Values estimated by a neural network for real and hypothetical materials (not calculations).

## Zn8TeS7 [F-43m, No. 216]
ML-HSE06 results
estimated band gap: 2.54 eV

## Rh4CdZn4 [I4mm]
ML-HSE06 results
estimated band gap: 0.00 eV

## zinc gallium telluride (ZnGa2Te4) [P-1, No. 2]
ML-HSE06 results
estimated band gap: 1.41 eV

## Cs2TaS2F2 [C2/m, No. 12]
ML-HSE06 results
estimated band gap: 2.02 eV

## Rb2NaSc3S6 [R-3m, No. 166]
ML-HSE06 results
estimated band gap: 2.70 eV

## SiGe2O6 [R3, No. 146]
ML-HSE06 results
estimated band gap: 5.92 eV

## Rb2Hg(SeO3)2 [R-3m, No. 166]
ML-HSE06 results
estimated band gap: 3.74 eV

## TiMn3Ru4O16 [P21/c, No. 14]
ML-HSE06 results
estimated band gap: 0.65 eV

## PdGe64 [R-3m, No. 166]
ML-HSE06 results
estimated band gap: 0.41 eV

## C10H5IF2N2OS [P-1, No. 2]
ML-HSE06 results
estimated band gap: 3.34 eV

## NaMg6CrO8 [Fm-3m, No. 225]
ML-HSE06 results
estimated band gap: 5.28 eV

## Y8Si8H10O5 [Pc, No. 7]
ML-HSE06 results
estimated band gap: 0.45 eV

## Gd8B24Se33S8 [P-1]
ML-HSE06 results
estimated band gap: 1.92 eV

## NiPt6Ge [I4/mmm]
ML-HSE06 results
estimated band gap: 0.00 eV

## Cu2Mn3O8 [C2/m, No. 12]
ML-HSE06 results
estimated band gap: 2.56 eV

## CdGa4Sb4S [R3m, No. 160]
ML-GW (G₀W₀@r2SCAN) results
estimated band gap: 0.76 eV

## CaZnSe2 [P-1, No. 2]
ML-HSE06 results
estimated band gap: 2.82 eV

## SrMgOF2 [P4mm]
ML-HSE06 results
estimated band gap: 5.31 eV

## Ag4LaZn7Cd4Te16 [I-4]
ML-HSEsol results
estimated band gap: 0.00 eV

## hexagonal potassium hexafluoromanganate(IV)
ML-HSE06 results
estimated band gap: 5.68 eV

## YHo3O6 [R3c, No. 161]
ML-HSE06 results
remark: 4f levels left out
estimated band gap: 5.68 eV

## Be2O(PO3)2 [Pa-3, No. 205]
ML-HSE06 results
estimated band gap: 7.84 eV

## Hf2SnSe5 [P3m1]
ML-HSE06 results
estimated band gap: 0.72 eV

## RbNbP6O17 [P63/mmc, No. 194]
ML-HSE06 results
estimated band gap: 2.19 eV

## Na4SrCa7Sb4O4 [P4/mmm, No. 123]
ML-HSE06 results
estimated band gap: 1.44 eV

## CsMg2Al5S10 [P21/m]
ML-HSE06 results
estimated band gap: 3.70 eV

## ZrNbMoS5 [P2/m]
ML-HSE06 results
estimated band gap: 0.00 eV

## Cs3ScNp2O9 [P-3m1, No. 164]
ML-HSE06 results
estimated band gap: 2.90 eV

## Rb3NaTe2O8 [P-3m1, No. 164]
ML-HSE06 results
estimated band gap: 4.64 eV

## Zn3SiPS2Cl3 [P-1, No. 2]
ML-HSE06 results
estimated band gap: 3.72 eV

## RaCoIrO6 [P312]
ML-HSE06 results
estimated band gap: 1.20 eV

## Ca9GaAgPo2Pd6 [Ima2]
ML-HSE06 results
estimated band gap: 0.00 eV